Estimated by a model fitted to DFT

When P63mc ZnO(11-20) on Pmc21 AlInN2(100) [wurtzite (11-20)] is calculated with ML-predicted r2SCAN+rVV10, the work of separation is 3.67 J/m². We ran ML-predicted r2SCAN+rVV10 on D019 Ti3Al (0001)/cubic PrH2 (110) and found that its work of separation is 2.09 J/m². When Pm-3m ThRh3(100) on Cmcm TaB(111) is calculated with ML-predicted r2SCAN+rVV10, the work of separation is 5.11 J/m². We ran ML-predicted r2SCAN+rVV10 on TiSi2 (001) [Fddd]/rhombohedral MgB9N (0001) (remark: this method failed a lab check: work of separation) and found that its work of separation is 2.98 J/m². We ran ML-predicted r2SCAN+rVV10 on orthorhombic ZnCl2 (110)/wurtzite-stannite Cu2CdSiS4 (110) and found that its work of separation is 0.33 J/m². When cubic V3Sn (100)/CsCl-type ErMg (100) is calculated with ML-predicted r2SCAN+rVV10, the work of separation is 2.85 J/m². We ran ML-predicted r2SCAN+rVV10 on cubic V3Sb (100)/orthorhombic Ca2Ge (001) (remark: this method failed a lab check: work of separation) and found that its work of separation is 1.82 J/m². When I41md NbP(103) on Im-3m W(111) is calculated with ML-predicted r2SCAN+rVV10, the work of separation is 3.63 J/m². We ran ML-predicted r2SCAN+rVV10 on Sb(0001) on Si2N2O(110) (sinoite structure) (remark: this method failed its lab check) and found that its work of separation is 0.65 J/m². When C2/m Pt3Si(110) on P-3m1 AgScSe2(10-12) is calculated with ML-predicted r2SCAN+rVV10 (remark: this method failed a lab check: work of separation), the work of separation is 1.43 J/m². When orthorhombic Ru4Si3 (001)/cubic YZn (100) is calculated with ML-predicted r2SCAN+rVV10, the work of separation is 3.36 J/m². We ran ML-predicted r2SCAN+rVV10 on defect chalcopyrite ZnAl2Se4 (100)/cubic ZnS (110) and found that its work of separation is 0.19 J/m². When cubic LaPt2 (111)/cubic YPd3 (111) is calculated with ML-predicted r2SCAN+rVV10, the work of separation is 3.2 J/m². When face-centered cubic Pd (110)/orthorhombic CaZrO3 (100) is calculated with ML-predicted r2SCAN+rVV10 (remark: this method failed a lab check: work of separation), the work of separation is 1.62 J/m². We ran ML-predicted r2SCAN+rVV10 on hexagonal TaS2 (0001)/zinc-blende BN (110) (remark: this method failed a lab check: work of separation) and found that its work of separation is 0.34 J/m². When B2 NdCd (110)/α-Ti3AlC2 (0001) is calculated with ML-predicted r2SCAN+rVV10, the work of separation is 2.89 J/m². When Fm-3m ScSe(100) on I4/mmm Pt2Si(112) is calculated with ML-predicted r2SCAN+rVV10, the work of separation is 2.22 J/m². When monoclinic Cu6Sn5 (001)/orthorhombic La3TaO7 (001) is calculated with ML-predicted r2SCAN+rVV10 (remark: this method failed a lab check: work of separation), the work of separation is 1.17 J/m². When tetragonal AgAuF4 (101)/tetragonal CuGaSe2 (101) is calculated with ML-predicted r2SCAN+rVV10, the work of separation is 0.92 J/m². When Pnma ZrGe(010) on C2/m Nb2Se(001) is calculated with ML-predicted r2SCAN+rVV10, the work of separation is 1.74 J/m². When sulvanite-type Cu3TaTe4 (100)/tetragonal AlInP2 (001) [zincblende (100)] is calculated with ML-predicted r2SCAN+rVV10, the work of separation is 0.98 J/m². We ran ML-predicted r2SCAN+rVV10 on orthorhombic PtGe2 (010)/full-Heusler Co2MnGe (100) and found that its work of separation is 3.44 J/m². We ran ML-predicted r2SCAN+rVV10 on Cmcm CsCuO(110) on I4/mmm Ca2ZnN2(001) and found that its work of separation is 0.3 J/m². When cubic Ni3Ge (111)/rhombohedral InF3 (01-12) is calculated with ML-predicted r2SCAN+rVV10 (remark: this method failed a lab check: work of separation), the work of separation is 0.73 J/m². When hexagonal TaB2 (10-12)/trigonal Ag2F (01-11) is calculated with ML-predicted r2SCAN+rVV10, the work of separation is 3 J/m². When Fm-3m ScSb(100) on P4/mmm TiAl(101) is calculated with ML-predicted r2SCAN+rVV10, the work of separation is 2.03 J/m². When face-centered cubic Au (100)/D0a Cu3Al (021) is calculated with ML-predicted r2SCAN+rVV10, the work of separation is 2.77 J/m². When hexagonal Nb2GaC (0001)/cubic BP (111)A is calculated with ML-predicted r2SCAN+rVV10 (remark: this method failed a lab check: work of separation), the work of separation is 4.5 J/m². We ran ML-predicted r2SCAN+rVV10 on ε-Ni3N (0001)/InSe (0001) [P6_3/mmc] (remark: this method failed a lab check: work of separation) and found that its work of separation is 1.23 J/m². We ran ML-predicted r2SCAN+rVV10 on cubic TaN (100)/tetragonal BaS3 (001) (remark: this method failed a lab check: work of separation) and found that its work of separation is 1.63 J/m². We ran ML-predicted r2SCAN+rVV10 on Pm-3m MgAu(111) on P63/mmc Tl(0001) and found that its work of separation is 1.32 J/m². When cubic SiGe (110)/P-AuBr (001) is calculated with ML-predicted r2SCAN+rVV10, the work of separation is 0.28 J/m².